Surrogate-model predictions

{"formula": "α-Ge", "case": "Co–Te complex (Coᵢ–Te_Ge)", "xc": "surrogate HSE", "remark": "shallow levels aren't counted", "ε(+2/+3) − E_v [eV]": 0.45}
{"formula": "InGaZnO₄", "sg": "P2/m, monoclinic", "case": "Zn–Ag complex (Zn_Ga–Ag_Ga), atomically ordered alloy", "xc": "ML-estimated HSE", "remark": "shallow levels aren't counted", "ε(−1/0) − E_v [eV]": 0.9}
{"formula": "c-BN", "case": "Ni–H complex (Niᵢ–Hᵢ)", "xc": "ML-predicted HSE", "remark": "shallow levels aren't counted", "ε(0/+1) − E_v [eV]": 3.79}
{"formula": "alpha-quartz SiO₂", "sg": "P3₂21, trigonal", "case": "Cr–C complex (Crᵢ–Cᵢ)", "xc": "ML-estimated HSE", "remark": "shallow levels aren't counted", "ε(−2/−1) − E_v [eV]": 7.31}
{"formula": "zinc-blende GaSb", "sg": "F4̄3m, cubic", "case": "Cu–Ga complex (Cuᵢ–Ga_Sb)", "xc": "surrogate HSE", "remark": "shallow levels aren't counted", "ε(−1/0) − E_v [eV]": 0.05}
{"formula": "rutile TiO₂", "case": "Se–Cu complex (Se_O–Cu_Ti)", "xc": "ML-estimated HSE", "remark": "shallow levels aren't counted", "ε(−3/−2) − E_v [eV]": 1.97}
{"formula": "monoclinic Ga₂O₃", "case": "W–Mo complex (W_Ga–Mo_Ga)", "xc": "ML-predicted HSE", "remark": "shallow levels aren't counted", "ε(+1/+2) − E_v [eV]": 2.74}
{"formula": "c-Si", "case": "vanadium at an interstitial site complexed with Pt on a lattice site", "xc": "ML-predicted HSE", "remark": "shallow levels aren't counted", "ε(−1/0) − E_v [eV]": 0.9}
{"formula": "monoclinic ZrO₂", "case": "Fe–Be complex (Feᵢ–Beᵢ)", "xc": "ML-predicted HSE", "remark": "shallow levels aren't counted", "ε(+3/+4) − E_v [eV]": 2.01}
{"formula": "HfO2", "sg": "Pca21", "case": "Mg on Hf's site next to interstitial F", "xc": "estimated HSE", "remark": "shallow levels aren't counted", "ε(−3/−1) − E_v [eV]": 1.87}
{"formula": "sphalerite-type CdTe", "case": "Si–Re complex (Si_Cd–Re_Cd)", "xc": "ML-HSE", "remark": "shallow levels aren't counted", "ε(+2/+3) − E_v [eV]": 0.68}
{"formula": "bixbyite In₂O₃", "case": "Sn–Ca complex (Sn_In–Ca_In)", "xc": "ML-predicted HSE", "remark": "shallow levels aren't counted", "ε(0/+1) − E_v [eV]": 0.36}
{"formula": "wurtzite ZnO", "sg": "P63mc", "case": "Hf on Zn's site next to Nb on Zn's site", "xc": "surrogate HSE", "remark": "shallow levels aren't counted", "ε(+4/+5) − E_v [eV]": 0.95}
{"formula": "alpha-quartz GeO₂", "sg": "P3₁21, trigonal", "case": "S–C complex (S_O–C_O)", "xc": "surrogate HSE", "remark": "shallow levels aren't counted", "ε(−2/0) − E_v [eV]": 4.5}
{"formula": "hexagonal La₂O₃", "sg": "P3̄m1, trigonal", "case": "Mg–Lu complex (Mg_La–Lu_La)", "xc": "estimated HSE", "remark": "shallow levels aren't counted", "ε(−1/+1) − E_v [eV]": 0.83}
{"formula": "bixbyite Y₂O₃", "case": "H–W complex (Hᵢ–W_Y)", "xc": "surrogate HSE", "remark": "shallow levels aren't counted", "ε(−2/−1) − E_v [eV]": 5.35}
{"formula": "wurtzite AlN", "sg": "P6₃mc, hexagonal", "case": "Sc–Fe complex (Sc_Al–Fe_Al)", "xc": "ML-estimated HSE", "remark": "shallow levels aren't counted", "ε(−1/0) − E_v [eV]": 3.29}
{"formula": "rutile SnO2", "sg": "P42/mnm", "case": "interstitial Co next to interstitial Li", "xc": "ML-HSE", "remark": "shallow levels aren't counted", "ε(+2/+3) − E_v [eV]": 1.67}
{"formula": "zinc-blende InP", "sg": "F4̄3m, cubic", "case": "Nb–Al complex (Nb_In–Al_In)", "xc": "surrogate HSE", "remark": "shallow levels aren't counted", "ε(0/+1) − E_v [eV]": 1.02}
{"formula": "periclase (MgO)", "case": "N–H complex (Nᵢ–Hᵢ)", "xc": "estimated HSE", "remark": "shallow levels aren't counted", "ε(0/+1) − E_v [eV]": 1.83}
{"formula": "tetragonal SrTiO3", "sg": "I4/mcm", "case": "F on O's site next to Se on O's site", "xc": "estimated HSE", "remark": "shallow levels aren't counted", "ε(+1/+3) − E_v [eV]": 1.27}
{"formula": "HfZrO4", "sg": "Pc", "case": "C on Hf's site next to Ti on Zr's site, an ordered alloy", "xc": "surrogate HSE", "remark": "shallow levels aren't counted", "ε(−1/0) − E_v [eV]": 3.91}
{"formula": "4H-SiC", "case": "Na–P complex (Naᵢ–P_Si)", "xc": "estimated HSE", "remark": "shallow levels aren't counted", "ε(0/+2) − E_v [eV]": 2.74}
{"formula": "rhombohedral LaAlO3", "sg": "R-3c", "case": "Mg on La's site next to Ta on Al's site", "xc": "ML-predicted HSE", "remark": "shallow levels aren't counted", "ε(−1/0) − E_v [eV]": 4.98}